## Y13Ga3SnPt5Au3 (Amm2, orthorhombic)
ML-r²SCAN results
ΔHf: -1.01 eV atom⁻¹